# ML estimates (not first-principles results)

We ran ML-r²SCAN+rVV10, quasi-harmonic to first order on Th6TeIr2W3 (C2/m) and found that its mean linear thermal expansion coefficient at room temperature from r2SCAN is 7.3 10⁻⁶/K. We ran ML-r²SCAN, quasi-harmonic to first order on Nd$_{4}$Na$_{5}$Ge$_{4}$O$_{16}$F (I-4, No. 82) and found that its mean linear thermal expansion coefficient at room temperature from r2SCAN is 13.2 10⁻⁶/K. When Co3Tl2S2 (P3m1) is calculated with ML-r²SCAN+rVV10, quasi-harmonic to first order, the mean linear thermal expansion coefficient at room temperature from r2SCAN is 20.2 10⁻⁶/K. We ran ML-r²SCAN, quasi-harmonic to first order on SnNi$_{3}$ (Pmmn, No. 59) and found that its mean linear thermal expansion coefficient at room temperature from r2SCAN is 12.8 10⁻⁶/K. We ran ML-r²SCAN, quasi-harmonic to first order on In$_{4}$Si (P2/m, No. 10) and found that its mean linear thermal expansion coefficient at room temperature from r2SCAN is 21.1 10⁻⁶/K. We ran ML-DFT-r2SCAN on In$_{2}$Ru$_{3}$Zr$_{2}$ (I4/mmm, No. 139) and found that its orientation-averaged linear expansion coefficient α(300 K) is 8.5 10⁻⁶/K. We ran ML-r²SCAN, quasi-harmonic to first order on Pd$_{2}$CaTe (Fm-3m, No. 225) and found that its mean linear thermal expansion coefficient at room temperature from r2SCAN is 26.8 10⁻⁶/K. We ran ML-DFT-r2SCAN on TlNb$_{4}$TaP$_{6}$O$_{28}$ (P4$_{2}$/m, No. 84) and found that its orientation-averaged linear expansion coefficient α(300 K) is 4.1 10⁻⁶/K. When barite-type cesium perchlorate is calculated with ML-r²SCAN, quasi-harmonic to first order, the mean linear thermal expansion coefficient at room temperature from r2SCAN is 31.3 10⁻⁶/K. When Cu$_{5}$Y$_{5}$K$_{2}$Se$_{11}$ (C2/m, No. 12) is calculated with ML-r²SCAN+rVV10, the orientation-averaged linear expansion coefficient α(300 K) is 14.7 10⁻⁶/K. We ran ML-r²SCAN, quasi-harmonic to first order on Pt$_{2}$CuBaO$_{6}$ (Cmmm, No. 65) and found that its mean linear thermal expansion coefficient at room temperature from r2SCAN is 6.0 10⁻⁶/K. We ran ML-r²SCAN, quasi-harmonic to first order on V2CrLa (F-43m) and found that its mean linear thermal expansion coefficient at room temperature from r2SCAN is 13.5 10⁻⁶/K. When Ca$_{2}$BaO$_{3}$ (P-3m1, No. 164) is calculated with ML-DFT-r2SCAN, the orientation-averaged linear expansion coefficient α(300 K) is 14.0 10⁻⁶/K. We ran ML-DFT-r2SCAN on In$_{6}$V$_{10}$C (P-31m, No. 162) and found that its orientation-averaged linear expansion coefficient α(300 K) is 11.4 10⁻⁶/K. We ran ML-r²SCAN, quasi-harmonic to first order on SnMgP$_{2}$ (P-4m2, No. 115) and found that its mean linear thermal expansion coefficient at room temperature from r2SCAN is 4.3 10⁻⁶/K. We ran ML-r²SCAN, quasi-harmonic to first order on Zr2PCl2 (P-3m1) and found that its mean linear thermal expansion coefficient at room temperature from r2SCAN is 14.7 10⁻⁶/K.